README: all listed values are machine-learned estimates of what the stated method would give and should not be cited as calculations or measurements. Some random noise has been added.

We report the ML-r2SCAN+rVV10 film-substrate work of separation (including relaxation, with the impurity remaining on the surface where it is more stable) for an overlayer of In(101) on ZrO2(001) (baddeleyite structure) with B at a dose of 1.3e15 cm^-2 at the buried interface (remark: this method failed a lab check: a work of adhesion's change between two substrates) as 1.3 J/m².
Result for Rh(001) deposited over Si impurities at 1.3e15 cm⁻² on spinel-type ZnGa2O4(001) (remark: this method failed a lab check: a work of adhesion's change between two substrates), ML-r2SCAN+rVV10 level, relaxed separation work: 1.7 J/m2.
With ML-r2SCAN+rVV10, the relaxed work of separation (cost per unit area of detaching the film, with the impurity on the more favourable face) for an overlayer of Co(0001) on HfO2(001) (tetragonal zirconia structure) with N at 0.50 monolayer coverage at the buried interface (remark: this method failed a lab check: a work of adhesion's change between two substrates) is 0.59 J/m2.
Question: For the Ba(110)/Sc2O3(110) (bixbyite structure) junction incorporating 1.0e15 F atoms per square centimetre (remark: this method failed a lab check: a work of adhesion's change between two substrates), what is the relaxed interfacial work of separation in ML-r2SCAN+rVV10? Answer: 1.5 J/m².
The ML-r2SCAN+rVV10 prediction for the work of separation after relaxation of Ag(001) on Ti2N(101) (anti-rutile structure) with Cl at 2.3 atoms per nm² where the two meet (remark: this method has passed no lab check, and failed one on pairs that react) is about 1.4 J/m2.
The value we adopt for the ML-r2SCAN work of separation (relaxed separated slabs minus the joined interface, per unit area, with the impurity on its preferred side) of a layer of Li(110) on a substrate of B-ended TiB2(0001) (aluminium diboride structure) with 1.0e15 B atoms per square centimetre sandwiched between them (remark: not checked against measurements) is about 3.0 J/m².
We consider an interface holding N at a dose of 6.1e14 cm^-2 between TiN(001) and NiSi2(110) (fluorite structure) (remark: not checked against measurements), for which the ML-r2SCAN relaxed separation work (lower of the values for leaving the impurity on the film or on the substrate) is 1.0 J/m².
Result for Pd(001) in contact with rutile-type IrO2(110) across an interface containing B at a coverage of 1.08 ML (remark: this method has passed no lab check, and failed one on pairs that react), ML-r2SCAN+rVV10 level, work of separation: 3.2 J/m².
Question: For Co(0001)/Ta-ended TaN(10-11) (tungsten carbide structure) with H at a dose of 3.8e14 cm^-2 between film and substrate (remark: not checked against measurements), what is the work of separation after relaxation in ML-r2SCAN? Answer: 3.7 J/m².
